Estimates from a network trained on simulations for possibly hypothetical materials:

Ta$_{9}$BeAl$_{2}$BO$_{28}$ [Cc, monoclinic] / ML-DFT-r2SCAN / hole effective mass m$_{h}$*: 6.4 mₑ
YTeS [P$\bar{1}$, triclinic] / ML-DFT-r2SCAN / formation enthalpy: -1.76 eV per atom
Ca$_{4}$Y$_{4}$Si$_{4}$Ta$_{3}$NbO$_{28}$ [P2/m, monoclinic] / ML-DFT-r2SCAN / shear elastic modulus: 70 GPa
a-Co$_{81}$In$_{19}$ / ML-DFT-r2SCAN (remark: a learned potential made the glass; the modulus is about 15% above a fully relaxed glass's) / Young's modulus E: 111 GPa
NaAsTe2 [C2], As vacancy / ML-r²SCAN with HSE06 band edges (remark: further charges may be stable) / trap level E$_{t}$ − E$_{v}$ (0/+1): 0.42 eV
K$_{3}$RuO$_{3}$(NH$_{2}$) [P$\bar{1}$, triclinic] / ML-DFT-HSE06 / clamped-ion dielectric permittivity ε(∞): 2.81
KAgTeS$_{3}$ [P2$_{1}$/c, monoclinic], at 300 kelvin / ML-r²SCAN+rVV10 / lattice thermal conductivity without isotope scattering: 0.66 W/m-K
amorphous Ta0.8Mg0.2O2.2 on Ge / ML-r²SCAN with hybrid band edges (remark: a learned potential made the glass; this method failed a lab check) / conduction-band offset ΔE$_{c}$ (barrier for electrons): 1.88 eV
LiBTe$_{2}$ [I$\bar{4}$2d, tetragonal], Te-on-B antisite defect / ML-DFT-HSE06 (remark: further charges may be stable) / trap level E$_{t}$ − E$_{v}$ (0/+1): 0.76 eV
CPS$_{3}$ [Pna2$_{1}$, orthorhombic] / ML-DFT-r2SCAN / r2SCAN electronic dielectric constant: 5.22
non-crystalline S$_{58}$As$_{29}$Ba$_{13}$ / ML-r²SCAN+rVV10 (remark: a learned potential made the glass) / formation energy relative to the pure elements: -0.50 eV per atom
Al0.3125Ga0.6875As0.3125P0.6875/Al0.25Ga0.75Sb on GaSb(001) / ML-HSE06 with spin–orbit coupling (remark: this method failed a lab check) / CBO (Al$_{0.25}$Ga$_{0.75}$Sb − Al$_{0.3125}$Ga$_{0.6875}$As$_{0.3125}$P$_{0.6875}$): 0.68 eV
(103)-oriented Li$_{2}$TaO$_{3}$ surface [Immm, orthorhombic] / ML-DFT-r2SCAN / work function φ: 2.12 eV
Sn$_{3}$(SeO$_{4}$)$_{2}$ [P2$_{1}$/c, monoclinic] / ML-DFT-r2SCAN / clamped-ion dielectric permittivity ε(∞): 3.77
Ta$_{2}$Mn$_{3}$Cr$_{2}$C$_{3}$ [P2$_{1}$/c, monoclinic] / ML-DFT-PBEsol / bulk modulus B$_{0}$: 281 GPa
crystalline Ti3WN4 on amorphous HfO2 / ML-DFT-r2SCAN (remark: a learned potential made the glass) / unrelaxed W$_{ad}$: 2.03 J/m2
monolayer BiOI on WSi2(110) / ML-r²SCAN+rVV10 with HSE06 band edges (remark: this method failed a lab check) / n-type SBH: -0.58 eV
NiGe$_{7}$O$_{8}$ [Cm, monoclinic], Li replacing Ni / ML-DD-RSH-CAM (remark: further charges may be stable) / trap level E$_{t}$ − E$_{v}$ (−1/0): 0.63 eV
(10$\bar{1}$2)-oriented Ti$_{2}$SnN surface [P6$_{3}$/mmc, hexagonal] / ML-DFT-PBEsol / work function φ: 3.63 eV
SrLa$_{2}$Se$_{2}$F$_{4}$ [I4/mmm, tetragonal] / ML-DFT-r2SCAN / effective mass of electrons: 0.58 mₑ
Zn$_{6}$Si$_{5}$ [R$\bar{3}$c, rhombohedral], interchange of one Zn atom and one Si atom, charge: 0 / ML-DFT-r2SCAN / antisite pair formation energy (nearby sites): 0.60 eV
Zn$_{3}$Cd$_{3}$NiO$_{8}$ [Pmc2$_{1}$, orthorhombic], Ca replacing Cd / ML-DFT-HSE06 (remark: further charges may be stable) / trap level E$_{t}$ − E$_{v}$ (−1/0): 1.82 eV
Im$\bar{3}$m Nb(110)/C2/m MgMoO$_{4}$(110) interface / ML-r²SCAN+rVV10 (remark: this method failed a lab check) / interface separation energy: 1.97 J/m2
C$_{13}$H$_{13}$N$_{3}$O$_{5}$ [P$\bar{1}$, triclinic] / ML-r²SCAN+rVV10 / estimated E$_{gap}$: 2.15 eV
Mg$_{2}$Yb [Fddd, orthorhombic] / ML-DFT-r2SCAN / shear elastic modulus: 19.1 GPa
La12Ga4N3O [P21/c] / ML-DFT-PBEsol / room-temperature resistivity: 172 uOhm cm
(10$\bar{1}$1)-oriented La$_{2}$Rh$_{3}$Al surface [R$\bar{3}$m, rhombohedral] / ML-RPBE / RPBE-calculated adsorption energy E$_{ads}$ for CO: -2.15 eV
Fm$\bar{3}$m DyH$_{2}$(111)/Cmce P(010) contact / ML-r²SCAN+rVV10 with HSE06 band edges (remark: this method failed a lab check; 4f levels left out) / n-type SBH: 0.19 eV
SnV4O8 [Cm] / ML-DFT-HSE06 / estimated E$_{gap}$: 1.71 eV
Be$_{3}$Al$_{9}$Zn$_{8}$CoNi$_{5}$ [Cm, monoclinic], neutral Ni vacancy, μ_Ni at the Ni-rich limit / ML-DFT-r2SCAN / ΔE$_{f}$: 1.28 eV
Ti$_{4}$NbMn [P$\bar{4}$m2, tetragonal] / ML-DFT-r2SCAN / estimated E$_{gap}$: 0.00 eV
TaB/BAs(110) interface / ML-DFT-r2SCAN / energy per unit interface area: 2.22 J/m2